Estimates, from a fitted model

For each compound: ML-estimated dielectric constant; ML-estimated point of fusion [K]; ML-estimated linear coefficient of thermal expansion [10⁻⁶/K]
Ti$_{0.25}$Zr$_{0.25}$Hf$_{0.25}$Si$_{0.1875}$Ge$_{0.0625}$O$_{2}$ 20 1943 5.3
Ba3Ti2MoO9 59 2053 10
CsBAs$_{2}$O$_{7}$ 6.8 1092 13
PO$_{2}$ 5.7 613 23
P$_{0.3}$V$_{1.7}$O$_{5}$ 16 1035 12
TbZrTaO$_{6}$ 27 2381 7.1
GdTiPO6 18 1689 6.1
B$_4$CuK$_6$O$_{10}$ [P1, no. 1] 5.8 1120 20
Sr$_{5}$NbTa$_{3}$S$_{15}$ 36 1497 16
YbSmS$_{3}$ 19 1790 12
Cu$_{0.05}$Zn$_{0.95}$SeO$_{3}$ 9 974 15
Zn2Ir3Se8 14 1439 9
MgY$_{15}$O$_{23}$ 12 2494 8
EuCa$_{4}$Dy$_{3}$O$_{10}$ 18 2266 9
Sr$_{2}$Si$_{2}$NiO$_{7}$ 8 1960 10
CoVO$_{3}$ 15 1624 11
O$_{6}$RuSr$_{4}$ 14 1979 12
Br$_{0.06}$Cl$_{0.94}$ 3.5 192 46
FeP$_{2}$S$_{6}$ [P4$_{2}$/mnm, no. 136] 9 877 14
cupric iodide 7.9 649 23
SrLa$_{2}$CoO$_{6}$ 20 1815 12
Rb$_{2}$B$_{4}$H$_{4}$O$_{9}$ 5.1 767 27
SrCaSi$_{2}$S$_{6}$ [C2/c, no. 15] 10 1254 13
Sr$_{2}$ZnGe$_{1.92}$Si$_{0.08}$O$_{7}$ 9 1736 11
LiNbCoO$_{4}$ 16 1625 13
Cu$_{2}$Br$_{2}$O 7.0 792 19
CaNiS$_{2}$ 17 1478 17
Sr$_{3}$MgO$_{4}$ 13 2281 13
LaCdO3 25 1812 11
MgO8SiTa2 18 1886 4.6
Ca$_{5}$MgTa$_{2}$As$_{4}$O$_{21}$ 14 1600 7.8
Tb2Zr2O7 34 2527 9